# Surrogate-model predictions (not calculations)

formula & space group & functional & result \\
\hline
LiDySe$_{2}$ & #166 & ML-r2SCAN & ε$_{elec}$ from r2SCAN 6.10 \\
RbSrPO$_{4}$·6H$_{2}$O & #31 & ML-HSE06 & optical permittivity ε$_{opt}$ 2.27 \\
MgBe$_{4}$Zn$_{4}$P$_{6}$ & #164 & ML-HSE06 & optical permittivity ε$_{opt}$ 9.8 \\
DyGaO$_{3}$ (dysprosium orthogallate) & #185 & ML-HSE06 & optical permittivity ε$_{opt}$ 3.70 \\